Calculated results with some random noise added

Calculations on F on N's site next to Si on Ga's site in wurtzite GaN (P63mc) with approximate HSE yield an E_bind (positive means attraction) for neutral defects of 0.06 eV. Calculations on a substitutional Sn atom neighboring a substitutional S atom in cubic diamond (C) with approximate HSE (remark: S_C–Sn_C(0) has rearranged away from the named sites; the host may rearrange around S_C–Sn_C(0); S_C–Sn_C(0) may not be converged) yield an E_bind (positive means attraction) for neutral defects of 0.35 eV. Calculations on Ga on Zn's site next to Sn on Ga's site in InGaZnO4 (P2/m) (an ordered alloy) with approximate HSE yield an E_bind (positive means attraction) for Fermi energy at the conduction band edge of -0.58 eV. Calculations on Ge replacing Al neighboring C replacing Al in alpha-Al₂O₃ with approximate HSE yield an E_bind (positive means attraction) for neutral defects of 2.02 eV.